Calculated results with some random noise added

approximate HSE06 run on HfZrO4 in Pc, Al at a site normally held by Hf and La on the Zr sublattice side by side, an ordered alloy (remark: Al_Hf–La_Zr(0) can rearrange into a lower defect; the host may rearrange around Al_Hf–La_Zr(0); Al_Hf–La_Zr can rearrange into a lower defect) finished: E(0/-2) − E_VBM = 1.68 eV
approximate HSE06 run on α-quartz SiO2, nearest-neighbor pair of interstitial fluorine and a C_O substitution (remark: C_O–F_i(-3) can rearrange into a lower defect; C_O–F_i(-3) may not be converged; C_O–F_i can rearrange into a lower defect) finished: energy of the -1/-3 transition above the valence band top = 6.47 eV
approximate HSE06 run on monoclinic ZrO2 in P21/c, Mg on Zr's site next to Sr on Zr's site (remark: the host may rearrange around Mg_Zr–Sr_Zr(0); the host may rearrange around Mg_Zr–Sr_Zr(-2)) finished: 0/-2 level, VBM-referenced = 0.75 eV
approximate HSE06 run on β-Ga2O3 in C2/m, single Si atom replacing Ga and an interstitial H atom on neighbouring sites finished: thermodynamic charge transition level (+2/0) from the valence band = 4.09 eV
approximate HSE06 run on 3C-SiC, nearest-neighbor pair of an Al_Si substitution and substitutional Al on the Si sublattice finished: energy of the -1/-2 transition above the valence band top = 0.94 eV
approximate HSE06 run on ferroelectric orthorhombic HfO2, nearest-neighbour pair of one F atom in place of a host O atom and the La-on-Hf substitution (remark: the host may rearrange around F_O–La_Hf(+2)) finished: transition level above valence band (+2/+1) = 0.91 eV
approximate HSE06 run on HfSiO4 in I41/amd, Si on Hf's site next to interstitial H (remark: some electrons of Si_Hf–H_i(-3) may be the host's own) finished: transition level above valence band (-1/-3) = 6.51 eV
approximate HSE06 run on rhombohedral LaAlO3, Ca substituting for La paired with the Al vacancy at nearest-neighbour distance (remark: the host may rearrange around Ca_La–v_Al(+1); a lower state of Ca_La–v_Al(+1) may be missing; the host may rearrange around Ca_La–v_Al(0)) finished: E(+1/0) − E_VBM = 0.75 eV
approximate HSE06 run on cubic Y2O3 in Ia-3, Ca_Y-F_O pair (remark: a level of Ca_Y–F_O(-1) may be missing) finished: transition level above valence band (-1/-2) = 5.46 eV
approximate HSE06 run on diamond cubic Si, substitutional In on the Si site adjacent to substitutional Sn on the Si site (remark: at or just beyond a band edge in HSE06) finished: location of ε(+1/0) above the valence band edge = -0.25 eV
approximate HSE06 run on InGaZnO4 in P2/m, F at an interstitial site and the Li-on-Zn substitution side by side, an ordered alloy (remark: Li_Zn–F_i(0) can rearrange into a lower defect; Li_Zn–F_i can rearrange into a lower defect) finished: ε(0/-1) − E_V = 0.96 eV
approximate HSE06 run on wurtzite AlN in P63mc, C on N's site next to Y on Al's site finished: transition level for 0/-1 relative to the VBM = 2.44 eV
approximate HSE06 run on hexagonal La2O3 in P-3m1, F on O's site next to Sr on La's site finished: transition level above valence band (+1/0) = 0.82 eV
approximate HSE06 run on α-Al2O3, nearest-neighbor pair of a vacant O site and F at an O site finished: 0/-1 level, VBM-referenced = 7.77 eV